Properties predicted by machine learning for real and hypothetical materials (not first-principles results).

According to ML-r²SCAN, BaSi(PO4)2 (C2/m) (remark: without LO-TO splitting) has a top zone-centre optical mode of 1217 cm-1.

According to ML-r²SCAN, CaZrN2 (P4/nmm) (remark: without LO-TO splitting) has a top zone-centre optical mode of 736 cm-1.